# Approximate values from a learned model

melt-quenched amorphous Ta57Ti43 by ML-r2SCAN (remark: a learned potential made the glass) → density 11.6 g/cm³
interface of In0.1875Al0.3125Ga0.5As with Al0.8125Ga0.1875As, strained to GaAs (110) by ML-HSE06+SOC (remark: this method failed a lab check) → electron barrier from the first layer into the second 0.0 eV